Machine-learning estimates, not calculations

surrogate r²SCAN+rVV10 gives Cs₂S₃ (110) [Cmc2₁] on CdCl₂ (0001) [R3̄m] a W_sep of 0.19 J m-2.
surrogate r²SCAN+rVV10 gives Imma BaAg2(121) on Fm-3m Au(111) a W_sep of 1.9 J m-2.
surrogate r²SCAN+rVV10 gives TmAu (110) [Pm3̄m] on CoAl (110) [Pm3̄m] a W_sep of 3.03 J m-2.
surrogate r²SCAN+rVV10 gives I41/amd WB(001) on R-3m Bi2Te3(0001) (remark: this method failed a lab check: work of separation) a W_sep of 0.78 J m-2.
surrogate r²SCAN+rVV10 gives Ti₂AlN (0001) [P6₃/mmc] on SrMg (100) [Pm3̄m] a W_sep of 2.36 J m-2.
surrogate r²SCAN+rVV10 predicts that ScSe (100) [Fm3̄m] on CaGe₂O₅ (010) [P1̄] (remark: this method failed a lab check: work of separation) has a W_sep of 0.9 J m-2.
surrogate r²SCAN+rVV10 predicts that Pnma PdSi(101) on Pm-3m RuAl(110) has a W_sep of 3.68 J m-2.
surrogate r²SCAN+rVV10 predicts that Pm-3m SrTiO3(100) on F-43m ZnS(100) has a W_sep of 1.23 J m-2.
surrogate r²SCAN+rVV10 gives RhTe (101̄0) [P6₃/mmc] on CoPt (001) [P4/mmm] a W_sep of 2.67 J m-2.
surrogate r²SCAN+rVV10 predicts that MoTe₂ (0001) [P6₃/mmc] on KErS₂ (0001) [R3̄m] has a W_sep of 0.22 J m-2.
surrogate r²SCAN+rVV10 predicts that the Ti (0001)–TaSi₂ (0001) interface (remark: this method has passed no lab check, and failed one on pairs that react) has a W_sep of 4.7 J m-2.
surrogate r²SCAN+rVV10 predicts that NiSi₂ (111) [Fm3̄m] on Na (111) [Im3̄m] has a W_sep of 1.39 J m-2.
surrogate r²SCAN+rVV10 gives Mg (0001) [P6₃/mmc] on CdAs₂ (110) [I4₁22] (remark: this method failed a lab check: work of separation) a W_sep of 0.93 J m-2.
surrogate r²SCAN+rVV10 predicts that Ir (111) [Fm3̄m] on CoSi (111) [P2₁3] has a W_sep of 4.41 J m-2.
surrogate r²SCAN+rVV10 gives ZnGeP₂ (110) [I4̄2d] on SrN₂O₆ (110) [Pa3̄] a W_sep of 0.31 J m-2.
surrogate r²SCAN+rVV10 gives Pnma PdGe(111) on I41/amd Sn(101) a W_sep of 1.88 J m-2.
surrogate r²SCAN+rVV10 predicts that MoO₂ (101) [P4₂/mnm] on BiGaO₃ (001) [Pcca] (remark: this method failed a lab check: work of separation) has a W_sep of 1.67 J m-2.
surrogate r²SCAN+rVV10 predicts that Lu (101̄1) [P6₃/mmc] on BaBiO₃ (111) [C2/m] (remark: this method failed a lab check: work of separation) has a W_sep of 5.36 J m-2.
surrogate r²SCAN+rVV10 gives P-6m2 WN(10-10) on P-3m1 CaI2(0001) (remark: this method failed a lab check: work of separation) a W_sep of 0.29 J m-2.
surrogate r²SCAN+rVV10 gives Ni₃Sn₄ (100) [C2/m] on La₃TaO₇ (001) [Cmcm] (remark: this method failed a lab check: work of separation) a W_sep of 1.17 J m-2.
surrogate r²SCAN+rVV10 gives RbAgO (110) [I4/mmm] on Bi₂Te₃ (0001) [R3̄m] a W_sep of 0.33 J m-2.
surrogate r²SCAN+rVV10 predicts that YB₁₂ (111) [Fm3̄m] on Os (0001) [P6₃/mmc] has a W_sep of 6.32 J m-2.
surrogate r²SCAN+rVV10 gives Ta₅N₆ (0001) [P6₃/mcm] on TiIr₃ (111) [Pm3̄m] a W_sep of 3.46 J m-2.
surrogate r²SCAN+rVV10 predicts that Ti₂InN (0001) [P6₃/mmc] on Rb₂PtS₂ (011) [Immm] (remark: this method failed a lab check: work of separation) has a W_sep of 1.97 J m-2.